| compound | functional | dens. [g/cm³] |
|---|---|---|
| melt-quenched amorphous Ge₀.₂₇P₀.₂₈Se₀.₄₅ | an ML model of a learned potential | 3.98 |
| melt-quenched amorphous Si₀.₅₈Al₀.₂₇Sr₀.₀₉Y₀.₀₆O₁.₇₄₅ | an ML model of a learned potential | 2.73 |
| non-crystalline SiTiAlOx (Si:Ti:Al = 88:9:3) | an ML model of a learned potential | 2.21 |
| melt-quenched amorphous Si₀.₇₈Ti₀.₂₂O₂ | an ML model of a learned potential | 2.39 |
| melt-quenched amorphous Ge₀.₁₇Sb₀.₁₂Te₀.₂₁Se₀.₅ | an ML model of a learned potential | 4.71 |
| melt-quenched amorphous Si₀.₄₈Al₀.₄₂Sr₀.₁O₁.₆₉ | an ML model of a learned potential | 2.67 |
| melt-quenched amorphous Ga₀.₁₁As₀.₄₉Se₀.₄ | an ML model of a learned potential | 4.49 |
| melt-quenched amorphous As₀.₂₄Se₀.₅₇S₀.₁₉ | an ML model of a learned potential | 3.81 |
| melt-quenched amorphous Si32.17Ta1O66.83 | an ML model of a learned potential | 2.34 |
| melt-quenched amorphous Ge₀.₀₆As₀.₁₃Te₀.₄₉Se₀.₃₂ | an ML model of a learned potential | 5.02 |
| melt-quenched amorphous Si₀.₅₂Sc₀.₃₃Y₀.₁Al₀.₀₅O₁.₇₆ | an ML model of a learned potential | 3.04 |
| melt-quenched amorphous As₀.₃₄Sb₀.₁Se₀.₅₆ | an ML model of a learned potential | 4.47 |
| melt-quenched amorphous Al₀.₈₈La₀.₁₂O₁.₅ | an ML model of a learned potential | 3.50 |
| melt-quenched amorphous silicon scandium magnesium oxynitride (Sc/(Si+Sc+Mg) = 0.19, Mg/(Si+Sc+Mg) = 0.09, N/(N+O) = 0.15) | an ML model of a learned potential | 2.66 |
| melt-quenched amorphous Ga₀.₂₆S₀.₇₄ | an ML model of a learned potential | 2.67 |
| amorphous Si42La31Mg15Al12 oxide | an ML model of a learned potential | 3.96 |
| melt-quenched amorphous Si₀.₉₇Sr₀.₀₃O₁.₉₇ | an ML model of a learned potential | 2.25 |
| melt-quenched amorphous Ge₀.₄₃Sb₀.₁₇Te₀.₁₂Se₀.₂₈ | an ML model of a learned potential | 5.11 |
| melt-quenched amorphous silicon niobium strontium oxynitride (Nb/(Si+Nb+Sr) = 0.18, Sr/(Si+Nb+Sr) = 0.14, N/(N+O) = 0.07) | an ML model of a learned potential | 3.05 |
| melt-quenched amorphous Al₀.₄₅Mg₀.₃₈Sc₀.₀₉Si₀.₀₈O₁.₃₅ | an ML model of a learned potential | 2.93 |
| melt-quenched amorphous Si₀.₄₃Mg₀.₃₂Sc₀.₂₅O₁.₅₅₅ | an ML model of a learned potential | 2.89 |
| melt-quenched amorphous silicon tantalum yttrium oxynitride (Ta/(Si+Ta+Y) = 0.31, Y/(Si+Ta+Y) = 0.09, N/(N+O) = 0.07) | an ML model of a learned potential | 4.13 |
| melt-quenched amorphous Si₀.₄₃Sr₀.₃Y₀.₁₇Ta₀.₁O₁.₆₆₅ | an ML model of a learned potential | 4.18 |
| melt-quenched amorphous Al₀.₄₄Y₀.₃Si₀.₂₆O₁.₆₃ | an ML model of a learned potential | 3.51 |
| amorphous Al63Si18Mg15Ta4 oxide | an ML model of a learned potential | 3.07 |
| melt-quenched amorphous Sb₀.₄Te₀.₁₁S₀.₄₉ | an ML model of a learned potential | 4.50 |
| amorphous Bi21Si9Te64Se6 | an ML model of a learned potential | 5.38 |
| melt-quenched amorphous Si₀.₂₃Se₀.₇₇ | an ML model of a learned potential | 3.35 |
| amorphous Sb60Se40 | an ML model of a learned potential | 5.67 |
| melt-quenched amorphous silicon tantalum oxynitride (Ta/(Si+Ta) = 0.46, N/(N+O) = 0.16) | an ML model of a learned potential | 4.66 |
| melt-quenched amorphous silicon lanthanum oxynitride (La/(Si+La) = 0.35, N/(N+O) = 0.17) | an ML model of a learned potential | 4.05 |
| melt-quenched amorphous aluminum silicon oxynitride (Si/(Al+Si) = 0.28, N/(N+O) = 0.1) | an ML model of a learned potential | 2.79 |